| Compound | Space group | Method | Remark | Result |
|---|---|---|---|---|
| Ca<sub>8</sub>NiPd<sub>2</sub> | Pbcm, orthorhombic | ML-DFT-r2SCAN | - | formation energy -0.28 eV per atom |
| SiO<sub>2</sub> (001) (P4<sub>3</sub>2<sub>1</sub>2) grown on orthorhombic Ta<sub>3</sub>N<sub>5</sub> (110) | - | ML-r2SCAN+rVV10 with HSE06 band edges | - | valence offset (film less substrate) -2.34 eV |
| ZrIr<sub>2</sub> on top of Ge (111) | - | ML-r2SCAN with HSE06 band edges | this method failed a lab check | electron barrier 0.50 eV |
| Y8Te6PdRh | Cmmm | ML-r2SCAN+rVV10 | - | plasma frequency 2.23 eV |
| Ti<sub>5</sub>P<sub>2</sub>C<sub>15</sub>N<sub>3</sub> | P-6, hexagonal | ML-DFT-r2SCAN | - | plasma frequency 3.12 eV |
| non-crystalline Si<sub>20.8</sub>Y<sub>7.5</sub>Al<sub>7.5</sub>O<sub>64.2</sub> | - | an ML model of a learned potential | - | density 2.96 g/cm³ |
| (011) Cu<sub>2</sub>AlSi<sub>2</sub>As<sub>3</sub>O<sub>2</sub> surface | Imm2, orthorhombic | ML-DFT-r2SCAN | - | work function 5.17 eV |
| amorphous Si54Al30Sc16 oxide | - | ML-DFT-r2SCAN | a learned potential made the glass | formation energy -3.08 eV/atom |
| Ta<sub>0.8</sub>Sn<sub>0.2</sub>O<sub>2.4</sub>/GaN stack | - | ML-r2SCAN with hybrid band edges | a learned potential made the glass; this method failed a lab check | electron barrier 0.99 eV |
| ScPd<sub>2</sub>Ga on top of Ga<sub>2</sub>AsP (001) | - | ML-DFT-r2SCAN | - | interface energy 0.59 J/m² |
| Ba<sub>3</sub>Mn<sub>2</sub>TaO<sub>9</sub> | C2/m, monoclinic | ML-r2SCAN+U | - | hole mass 0.73 m_e |
| Sr<sub>2</sub>AuO<sub>2</sub>F | R-3m, rhombohedral | ML-DFT-HSE06 | - | estimated band gap 3.96 eV |